Calculated results with some random noise added

## o-hafnium dioxide [Pca21, orthorhombic], complex formed by a Mg-on-Hf substitution and a Mg-on-Hf substitution
approximate HSE06 hybrid DFT results
remark: Mg_Hf–Mg_Hf(-4) may not be converged
pair binding energy for Fermi energy at mid-gap (energy cost of separating the pair): -0.76 eV